Rough figures, taken from calculations and perturbed at random.

According to approximate r²SCAN+rVV10 with HSE06 band edges, the conduction offset (film less substrate) for the RbTmS2 (0001)/AgInS2 (101) interface (remark: 4f levels left out) equals about 3.27 eV.
The predicted lowest energy found relative to the nearest pair (charge -1, 4.81 Å apart) for Nb on W's site next to a vacancy of Se in 2H-WSe2 (P63/mmc), using approximate r²SCAN, is 0.47 eV.
For a system consisting of diffusion of interstitial Ag in Al1 N1 (1+ charge state), the approximate r²SCAN upper bound on the migration barrier (in all three dimensions) is about 1.43 eV.
Entry for the YInO3 (11-20)/SrGd2O4 (100) interface (remark: 4f levels left out): approximate r²SCAN+rVV10 with HSE06 band edges valence offset (film less substrate) = about -1.0 eV.
For a Ti–F defect pair (TiGa–FO) in monoclinic Ga2O3, the approximate HSE binding energy (positive if they attract) (between neutral defects) is about -0.01 eV.
The approximate HSE binding energy (positive if they attract) (between neutral defects) for a vacancy–Zr defect pair (VGa–ZrGa) in monoclinic Ga2O3 (remark: Zr_Ga–v_Ga can rearrange into a lower defect; v_Ga can rearrange into a lower defect) is about 3.24 eV.
The approximate HSE result for the binding energy (positive if they attract) (between neutral defects) of a vacancy–Al defect pair (VO–AlTi) in antiferrodistortive SrTiO3 (remark: sensitive to the host's soft mode; the perfect host can distort, which the reference lacks) is about 3.17 eV.
In the case of the 4H-SiC (0001)/Zr2Rh interface (remark: this method failed its lab check), the electron barrier from approximate r²SCAN with HSE06 band edges is about 1.16 eV.
Using approximate r²SCAN, we find that the lowest energy found relative to the nearest pair (charge +2, 4.47 Å apart) for a vacancy–Al defect pair (VO–AlY) in C-type Y2O3 is 1.25 eV.
With approximate r²SCAN+rVV10 with HSE06 band edges, the valence offset (film less substrate) for the AgYTe2 (100)/MgGeN2 (100) interface is 1.56 eV.
With exchange and correlation described by approximate HSE, the migration barrier (in all three dimensions) for diffusion of interstitial Mn in bixbyite Sc2O3 (Ia-3, #206, 3+ charge state, unpaired electrons: 4) is 1.19 eV.
For reference, the approximate r²SCAN transition level above valence band (-2/-4) for a Sr–Sr defect pair (SrHf–SrHf) in Hf1 O4 Zr1 (Pc, #7, modeled as an ordered alloy) (remark: Sr_Hf–Sr_Hf(-4) can rearrange into a lower defect) is 1.20 eV.
Evaluating the lowest energy found relative to the nearest pair (charge -2, 4.07 Å apart) for a Si–C defect pair (SiHf–CO) in Hf1 O2 (Pca21, #29) with approximate r²SCAN gives 0.95 eV.
The approximate r²SCAN value of the migration barrier (along [0 0 1]) for diffusion of interstitial Mg in rutile TiO2 (P42/mnm, #136, 2+ charge state) is 0.7 eV.
